Surrogate-model predictions

theta-Al2O3, P occupying one Al site next to Re substituting for Al
functional: ML-estimated HSE06
remark: shallow levels aren't counted
ε(+1/0) − E_V: 4.17 eV